Machine-learning estimates, not calculations

cubic ScPtSb(100) deposited on hexagonal CrSi2(10-10)
functional: ML-predicted r²SCAN+rVV10
work of separation: 2.56 J/m²

Ima2 Ba2In2O5(100) on Pm-3m SrZrO3(110)
functional: ML-predicted r²SCAN+rVV10
work of separation: 2.1 J/m²

film of Ir(001) on FeSi-type RhSi(001)
functional: ML-predicted r²SCAN+rVV10
remark: this method has passed no lab check, and failed one on pairs that react
work of separation: 4.16 J/m²

orthorhombic CuTe(001) deposited on cubic LaRu2(110)
functional: ML-predicted r²SCAN+rVV10
work of separation: 1.87 J/m²

R-3m B13C2(0001) on Pmc21 AlInN2(010) [wurtzite (10-10)]
functional: ML-predicted r²SCAN+rVV10
remark: this method failed a lab check: work of separation
work of separation: 3.16 J/m²

fcc Pd(110) deposited on hexagonal La(0001)
functional: ML-predicted r²SCAN+rVV10
work of separation: 4.42 J/m²

C2/m NbTe2(10-1) on P63/mmc Ru(0001)
functional: ML-predicted r²SCAN+rVV10
work of separation: 1.81 J/m²

hexagonal Ta3AlC2(0001) deposited on tetragonal CdSiAs2(110)
functional: ML-predicted r²SCAN+rVV10
remark: this method failed a lab check: work of separation
work of separation: 2.92 J/m²